Rough figures, taken from calculations and perturbed at random

- polar orthorhombic HfO2, nearest-neighbor pair of N at an O site and Mg on the Hf site: approximate HSE06 (remark: Mg_Hf–N_O(-1) has rearranged away from the named sites; the host may rearrange around Mg_Hf–N_O(-1)) reaction energy gain for Mg_Hf(-2) + N_O(+1) → Mg_Hf–N_O(-1) 0.99 eV
- SiGe, ordered as zinc blende (the real alloy is random), Sb_Si substitution beside substitutional P on the Si sublattice: approximate HSE06 (remark: P_Si(+1) can rearrange into a lower defect) fixed-charge binding energy (q = +2) -0.04 eV
- α-Al2O3, C_O-N_O complex: approximate HSE06 binding energy (positive if they attract) (C_O(0) + N_O(0) → C_O–N_O(0)) 2.16 eV
- zinc-blende ZnTe, complex of a single Al atom replacing Zn and the Al_Zn substitutional defect at nearest-neighbour separation: approximate HSE06 binding energy of the +2 complex -0.37 eV
- zinc-blende InP, complex of C on the P site and a V_In vacancy: approximate HSE06 (remark: C_P–v_In(0) can rearrange into a lower defect; C_P–v_In can rearrange into a lower defect; v_In(0) can rearrange into a lower defect; the host may rearrange around v_In(0); v_In can rearrange into a lower defect) energy gain upon C_P(-1) + v_In(0) + h⁺ → C_P–v_In(0) 1.89 eV
- bulk 2H-WS2, N on the S sublattice and one O atom in place of a host S atom side by side: approximate HSE06 binding energy (positive if they attract) (Fermi level at the conduction band's bottom) 0.12 eV
- C in Fd-3m, first-neighbour pair formed by H at an interstitial site and a single As atom replacing C: approximate HSE06 binding energy at E_F = the conduction band's bottom 0.91 eV
- β-Ga2O3, Al_Ga-Ge_Ga complex: approximate HSE06 fixed-charge binding energy (q = +1) 0.01 eV